Properties predicted by machine learning for known or invented materials:

- Ta4InC2S (space group Cc), (010) surface: an ML model of the study of adsorption in HSE06+D4 (starting from r2SCAN's structures) H* adsorption energy ΔE_ads (hybrid DFT, HSE06+D4) -0.93 eV
- NiTa2C(10-10) surface (space group P6_3/mmc): an ML model of the study of adsorption in HSE06 (starting from r2SCAN's structures) Ead of N using HSE06 -2.07 eV